Rough figures, taken from calculations and perturbed at random

| Compound | Symmetry | System | Method | Remark | Result |
|---|---|---|---|---|---|
| polar orthorhombic HfO2 | - | Mg_Hf-Y_Hf complex | approximate HSE06 | - | binding energy (positive if they attract) (Fermi level at the conduction band's bottom) -0.52 eV |
| 4H-SiC | - | chlorine atom occupying a carbon site | approximate HSE06 | - | transition level above valence band (+1/0) 2.13 eV |
| Si2N2O | Cmc21 | N occupying one O site adjacent to one C atom in place of a host N atom | approximate HSE06 | - | location of ε(+1/0) above the valence band edge 0.63 eV |
| rock-salt MgO | - | one Sc atom in place of a host Mg atom and a vacancy on the Mg sublattice side by side | approximate HSE06 | - | binding energy for Sc_Mg(+1) + v_Mg(+1) → Sc_Mg–v_Mg(+2) 0.52 eV |
| wurtzite GaN | - | Li-on-Ga substitution with O substituting for N as its nearest neighbour | approximate HSE06 | - | E_B (neutral) 4.22 eV |
| monoclinic ZrO2 | P21/c | single Ti atom replacing Zr paired with one Si atom in place of a host Zr atom at nearest-neighbour distance | approximate HSE06 | - | binding energy for all-neutral constituents 0.21 eV |
| wurtzite AlN | - | diffusing Mn interstitials [+1] | approximate r2SCAN | The lowest form's or the saddle's largest moves, in the smaller cell and then in HSE06, add up to over 0.8 Å, so HSE06's value is less sure; At the highest saddle the closed shell isn't the lowest electronic state; If the spin changes on the way, to 4 unpaired electrons, the barrier in r2SCAN could be as low as 0.92 eV; If the spin changes on the way, to 4 unpaired electrons, the barrier in HSE06 could be as low as 0.72 eV; If the spin changes on the way, to 2 unpaired electrons, the barrier in r2SCAN in the smaller cell could be as low as 1.69 eV | hopping barrier for long-range diffusion (within the (0 0 1) plane) 2.95 eV |
| silicon | - | B on Si's site next to Zn on Si's site | approximate HSE06 | - | binding energy with pair and constituents neutral 0.07 eV |
| crystalline InGaZnO4, with Ga and Zn ordered in rows | - | 1NN complex of a single Hf atom replacing In with the Ga monovacancy | approximate HSE06 | Hf_In–v_Ga can rearrange into a lower defect; the host may rearrange around v_Ga(0); v_Ga can rearrange into a lower defect | binding energy with pair and constituents neutral 1.57 eV |
| TiO2 | - | interstitial Mo atom [+4], anatase | approximate r2SCAN | If the spin changes on the way, to 2 unpaired electrons, the barrier in r2SCAN could be as low as 1.45 eV; If the spin changes on the way, to 2 unpaired electrons, the barrier in HSE06 could be as low as 1.45 eV | migration enthalpy (in all three dimensions) 1.94 eV |
| α-quartz SiO2 | P3221 | substitutional C on the Si sublattice paired with Sn replacing a Si atom | approximate HSE06 | - | transition level above valence band (+1/0) 0.87 eV |
| bixbyite In2O3 | - | Zn replacing an In atom paired with a V_In vacancy | approximate HSE06 | Zn_In–v_In(-4) may not be converged | -1/-4 charge-state transition energy above the VBM 2.42 eV |
| cubic Y2O3 | Ia-3 | Ca replacing an Y atom next to a vacant Y site | approximate HSE06 | Ca_Y–v_Y(+2) can rearrange into a lower defect; the host may rearrange around Ca_Y–v_Y(+2); the host may rearrange around Ca_Y–v_Y(+1) | E(+2/+1) − E_VBM 0.52 eV |
| rutile SnO2 | P42/mnm | vacancy left by a missing O atom and a vacancy left by a missing O atom on neighbouring sites | approximate HSE06 | - | neutral complex dissociation energy 0.99 eV |
| diamond (C) | - | H_i defect and a single Si atom replacing C on neighbouring sites | approximate HSE06 | - | binding energy at E_F = the valence band's top 0.05 eV |
| zinc-blende GaAs | - | 0 state of interstitially diffusing Zn | approximate HSE06 | - | energy barrier for diffusion (excluding formation) (in all three dimensions) 1.12 eV |
| hexagonal La2O3 | - | Y in place of one La atom next to the O vacancy | approximate HSE06 | - | binding energy of the neutral pair 0.02 eV |
| θ-Al2O3 | - | complex of F substituting for O and a missing O atom | approximate HSE06 | - | binding energy (positive if they attract) (F_O(+1) + v_O(+2) → F_O–v_O(+3)) -0.83 eV |
| bixbyite Sc2O3 | - | Zr on the Sc sublattice with a vacant Sc site as its nearest neighbour | approximate HSE06 | - | pair binding energy for a Fermi level at the conduction band's bottom 0.01 eV |
| zircon, ZrSiO4 | - | Al on Si's site next to a vacancy of O | approximate HSE06 | - | binding energy (positive if they attract) (Al_Si(-1) + v_O(+2) → Al_Si–v_O(+1)) 1.12 eV |
| zinc-blende InP | - | Mg_In-Se_P complex | approximate HSE06 | - | binding energy of the pair in charge state 0 0.7 eV |
| zinc-blende AlAs | F-43m | first-neighbour pair formed by substitutional Te on the As site and substitutional O on the As site | approximate HSE06 | the host may rearrange around O_As–Te_As(0) | binding energy for E_F pinned at the conduction band's bottom 0.91 eV |
| β-Ga2O3 | - | Al substituting for Ga and the Ga_i defect side by side | approximate HSE06 | - | transition level above valence band (+3/+1) 3.93 eV |
| h-BN | P63/mmc | complex of substitutional Al on the B sublattice and N at a B site | approximate HSE06 | some electrons of Al_B–N_B(-2) may be the host's own; the host may rearrange around Al_B–N_B(-2) | transition level for 0/-2 relative to the VBM 4.49 eV |
| CuAu-type InGaAs2 | - | Be_Ga substitution next to a hydrogen interstitial, an ordered alloy | approximate HSE06 | - | binding energy (positive if they attract) (Fermi level at the conduction band's bottom) 1.01 eV |
| 2H-MoS2 | P63/mmc | V_Mo defect and a single P atom replacing S side by side | approximate HSE06 | P_S–v_Mo(0) can rearrange into a lower defect; P_S–v_Mo can rearrange into a lower defect | binding energy of the pair in charge state 0 1.74 eV |
| LiTaO3 | R3c | +3 state of F_O bound to a nearest-neighbour O vacancy, rhombohedral | approximate HSE06 | The guest and the vacancy have formal charges of one sign, so they may repel, and be kept together only by the definition | energy barrier for diffusion (excluding formation) (in all three dimensions) 1.07 eV |
| ZnS | F-43m | F interstitial in the -1 charge state, zinc-blende | approximate HSE06 | - | migration barrier (in all three dimensions) 1.12 eV |
| HfZrO4 | Pc | tantalum substituting for hafnium beside lanthanum substituting for hafnium, an ordered alloy | approximate HSE06 | - | binding energy (positive if they attract) (La_Hf(-1) + Ta_Hf(+1) → La_Hf–Ta_Hf(0)) 0.03 eV |